Estimates for ideal, clean interfaces

| Formula | Functional | Remark | Interfacial work of separation [J/m^2] |
|---|---|---|---|
| Fm-3m Rh(110) on R-3 La4Ti3O12(10-14) | surrogate r²SCAN+rVV10 | this method failed a lab check: work of separation | 1.33 |
| TaIr3(111) deposited on Si(100) | surrogate r²SCAN+rVV10 | this method failed a lab check: work of separation | 3.65 |
| Ta(110) on ZrSi2(001) (C49 structure) | surrogate r²SCAN+rVV10 | this method has passed no lab check, and failed one on pairs that react | 3.74 |
| ZrIr3(100) deposited on NiSb(0001) | surrogate r²SCAN+rVV10 | - | 4.06 |
| P4/nmm BaHCl(001) on Fm-3m LiCl(100) | surrogate r²SCAN+rVV10 | - | 0.28 |
| P63/mmc Os(0001) on Pm-3n Nb3Au(111) | surrogate r²SCAN+rVV10 | - | 5.1 |
| NbGa3(101) deposited on V5Si3(100) | surrogate r²SCAN+rVV10 | - | 3.9 |
| MoP2(010) deposited on LaRh(010) | surrogate r²SCAN+rVV10 | - | 2.37 |
| Cr(110) coating on berlinite-structured GaPO4(01−12) | surrogate r²SCAN+rVV10 | this method failed a lab check: a work of adhesion's change between two substrates | 1.8 |
| BaAg5(0001) deposited on TiGe2(010) | surrogate r²SCAN+rVV10 | - | 1.76 |
| Cr(110) coating on wurtzite-structured BeO(11−20) | surrogate r²SCAN+rVV10 | this method failed a lab check: a work of adhesion's change between two substrates | 1.2 |
| Pr2O2S(0001) deposited on Al5C3N(0001) | surrogate r²SCAN+rVV10 | - | 0.78 |